Estimates from a network trained on simulations for real and hypothetical materials.

- amorphous silicon boron barium titanium oxide (Si0.47B0.25Ba0.22Ti0.06O1.655): ML-r2SCAN (remark: a learned potential made the glass) static dielectric constant ε0 7.13
- a-Si20Ge14.5O59N6.6: ML-r2SCAN (remark: a learned potential made the glass) static dielectric constant ε0 5.03
- a-(Te0.53Hf0.47)O2: ML-r2SCAN (remark: a learned potential made the glass) static dielectric constant ε0 16.9
- amorphous aluminum indium tellurium oxide (Al0.39In0.32Te0.29O1.645): ML-r2SCAN (remark: a learned potential made the glass) static dielectric constant ε0 13.2